Machine-learning estimates, not calculations

| Crystal | Space group | System | Method | Remark | Result |
|---|---|---|---|---|---|
| 2H-WSe2 | P63/mmc | As on W's site next to Mg on W's site | surrogate HSE06 | - | binding energy Eb for (As(W)–Mg(W))⁻² formed from As(W)⁻¹ + Mg(W)⁻¹ (energy cost of separating the pair) 0.34 eV |
| zinc-blende cadmium telluride | F-43m, cubic | diffusion of the Ti(Cd)-V(Cd) complex, neutral | ML-estimated HSE06 | - | migration barrier 1.6 eV |
| cubic ceria | - | defect pair of substitutional Mg on the Ce site and substitutional Be on the Ce site | ML-predicted HSE06 | - | binding energy Eb for (Be(Ce)–Mg(Ce))⁺¹ formed from Be(Ce)⁺¹ + Mg(Ce)⁰ (energy cost of separating the pair) 1.15 eV |
| bixbyite scandium oxide | Ia-3, cubic | diffusion of the Sb(Sc)-V(Sc) complex, -1 charge state | estimated HSE06 | - | migration barrier 2.92 eV |
| wurtzite zinc oxide | P6_3mc, hexagonal | diffusion of the La(Zn)-V(Zn) complex, -1 charge state | ML-estimated r2SCAN | - | migration barrier 1.64 eV |
| bulk 2H-molybdenum disulfide | P6_3/mmc, hexagonal | Ca diffusing interstitially, +2 charge state | estimated r2SCAN | - | migration barrier 1.37 eV |
| zircon (ZrSiO4) | - | defect pair of the O vacancy and substitutional Ti on the Si site | ML-estimated HSE06 | - | binding energy Eb for (Ti(Si)–V(O))⁻³ formed from Ti(Si)⁻¹ + V(O)⁻² (energy cost of separating the pair) 0.56 eV |
| diamond cubic silicon | Fd-3m, cubic | defect pair of substitutional Ba and substitutional Au | ML-estimated HSE06 | - | binding energy Eb for EF at the CBM (energy cost of separating the pair) 1.67 eV |
| MgO | Fm-3m | As migration by the interstitial mechanism, rock-salt, charge +1 | ML-estimated r2SCAN | - | migration barrier 1.08 eV |
| polar orthorhombic hafnium oxide | Pca2_1, orthorhombic | defect pair of a native Hf interstitial and substitutional Na on the Hf site | ML-HSE06 | - | binding energy Eb for (Na(Hf)–Hf(i))⁻⁴ formed from Na(Hf)⁻³ + Hf(i)⁻¹ (energy cost of separating the pair) 0.27 eV |
| zinc-blende InP | F-43m | Nb on In's site next to interstitial Cu | ML-HSE06 | shallow levels aren't counted | (+1/+2) CTL above the VBM 0.56 eV |
| α-quartz SiO2 | P3221 | Y on Si's site next to a vacancy of O | ML-estimated HSE06 | - | binding energy Eb for EF at the VBM (energy cost of separating the pair) 2.01 eV |
| 4H-SiC | P63mc | Bi on C's site next to N on Si's site | surrogate HSE06 | - | binding energy Eb for (Bi(C)–N(Si))⁻¹ formed from Bi(C)⁻¹ + N(Si)⁰ (energy cost of separating the pair) 2.49 eV |
| cubic gallium arsenide | - | defect pair of substitutional Re on the Ga site and substitutional O on the As site | ML-HSE06 | - | binding energy Eb for (O(As)–Re(Ga))⁻¹ formed from O(As)⁻¹ + Re(Ga)⁰ (energy cost of separating the pair) 0.8 eV |
| α-Al2O3 | R-3c | Zr on Al's site next to interstitial N | surrogate HSE06 | shallow levels aren't counted | (-1/0) CTL above the VBM 6.71 eV |
| cubic calcium fluoride | - | defect pair of substitutional La on the Ca site and substitutional Br on the F site | estimated HSE06 | shallow levels aren't counted | (-1/0) CTL above the VBM 9.11 eV |